## Sc4B2N (space group I4/mmm)
ML-r²SCAN results
optical dielectric constant (imaginary part, 633 nm): 13.7

## Au4ZnAl (space group #12)
ML-r²SCAN results
optical dielectric constant (imaginary part, 633 nm): 11.2

## MgMnNi2C (space group #123)
ML-r²SCAN results
optical dielectric constant (imaginary part, 633 nm): 18.0

## Sr2AgGe4Si3 (space group #115)
ML-r²SCAN results
optical dielectric constant (imaginary part, 633 nm): 18.6